Rough figures, taken from calculations and perturbed at random

Compound	Symmetry	System	Functional	Remark	Result
anatase TiO2	I41/amd	Y_Ti-V_O complex	approximate HSE06	Y_Ti–v_O(+1) is lower with its parts further apart	transition level below conduction band (+2/+1) 2.89 eV
wurtzite GaN	P63mc	N interstitial and B substituting for Ga side by side	approximate HSE06	-	E_C − ε(+1/0) 1.82 eV
sinoite (Si2N2O)	-	O_N-V_N complex	approximate HSE06	-	transition level below conduction band (0/-1) 1.4 eV
m-HfO2	-	Sc on Hf's site next to Sn on Hf's site	approximate HSE06	-	ε(-1/-3) measured down from the conduction band edge 1.04 eV
wurtzite AlN	-	Li substituting for Al next to substitutional Si on the Al sublattice	approximate HSE06	-	CBM-referenced depth of ε(+1/0) 5.07 eV